{"compound": "RbLaCl₄", "space_group": "No. 191", "method": "ML-r2SCAN+rVV10", "electron DOS mass mde [m0]": 30}